According to ML-r²SCAN, ZnZr2O2N (space group P-3m1) has an estimated band gap of 0.0 eV.

According to ML-r²SCAN+U, Co₂K₄O₅Rb₂ (space group P4₂/mnm) has a rigidity modulus of 13 GPa.

According to ML-HSE, Al₂AuCuTe₄ (space group I-42m) has an estimated band gap of 1.3 eV.

According to ML-r²SCAN+U and HSE06, Ba₂Ca₂Na₂O₁₂TeV (space group P1) has a static dielectric constant ε0 of 14.

According to ML-r²SCAN+rVV10, glassy Sn₀.₄₉Si₀.₂₂Zn₀.₁₉W₀.₁O₁.₉₁ (remark: a learned potential made the glass) has a modulus of elasticity of 93 GPa.

According to ML-r²SCAN+D3, glassy S₈Se₄₁Si₁₄Te₃₇ (remark: a learned potential made the glass) has a formation energy of -0.1 eV/atom.

At the ML-HSE06+SOC level, the junction between GaSb and InAlAs (In content 6.25%), (001) orientation, at the in-plane lattice constant of GaAs (remark: this method failed a lab check) shows a band offset VBM(GaSb) − VBM(In₀.₀₆₂₅Al₀.₉₃₇₅As) of 1.7 eV.

At the ML-r²SCAN with HSE06 band edges level, oxygen-site fluorine (FO) in O₆TeW (space group Amm2) (remark: further charges may be stable) shows a trap level Et − Ev (0/1+) of 2.9 eV.

At the ML-r²SCAN level, B₄Mn₂Ta (space group Immm) shows a bulk modulus of 263 GPa.

At the ML-HSE06+SOC level, the junction between In₀.₄₃₇₅Ga₀.₅₆₂₅As₀.₃₇₅Sb₀.₆₂₅ and AlGaSb (Al content 25%), (001) orientation, at the in-plane lattice constant of GaAs (remark: this method failed a lab check) shows a band offset VBM(In₀.₄₃₇₅Ga₀.₅₆₂₅As₀.₃₇₅Sb₀.₆₂₅) − VBM(Al₀.₂₅Ga₀.₇₅Sb) of -0.1 eV.

According to ML-r²SCAN+rVV10, amorphous Al62Ca30B8 oxynitride with 47% N (remark: a learned potential made the glass) has a formation energy of -2.3 eV/atom.

According to ML-r²SCAN+rVV10, glassy Hf₀.₆Ta₀.₂₁Si₀.₁₉O₂.₁₀₅ (remark: a learned potential made the glass) has a modulus of elasticity of 115 GPa.